# Predictions of a model fitted to DFT

monoclinic Al16 La8 Ni8 O47 (Pm, #6) by ML-r2SCAN meta-GGA → lead of parallel spins over the best other order -3 meV per magnetic atom
orthorhombic Bi3 Er5 (Pnma, #62) by ML-r2SCAN+rVV10 → daylight through a 10 nm film 34 %